Approximate values from a learned model (not first-principles results).

- Zn3TeS2 [Fdd2, #43], (010)-oriented surface: ML-RPBE adsorption energy of N by RPBE 2.31 eV
- Pb(001) deposited on zircon-structured ScPO4(100): ML-r2SCAN+rVV10 with HSE06 band edges electron barrier 1.75 eV
- BaSn5 intermetallic [P6/mmm, #191]: ML-DFT-r2SCAN (remark: without LO-TO splitting) highest zone-center phonon frequency 143 cm⁻¹
- RbSmTe2 [R-3m], (10-11) surface, from the bulk band edges: ML-r2SCAN+rVV10 (remark: 4f levels left out) ionization potential 4.26 eV
- PtCoO2 on top of Si(111), with Au segregation: ML-DFT-r2SCAN interface energy -4.11 J/m²
- double-layer SiAsSe: ML-r2SCAN+rVV10 (remark: this method failed a lab check) work of separation 0.262 J/m²
- Zn0.5625Cd0.4375Se/AlAs0.5P0.5 grown on ZnSe(001): ML-HSE06+SOC (remark: this method failed a lab check) electron barrier from the first layer into the second 0.31 eV
- amorphous Se-As-In (43 at.% As and 7 at.% In, balance Se): ML-DFT-r2SCAN (remark: a learned potential made the glass) static dielectric constant 13.9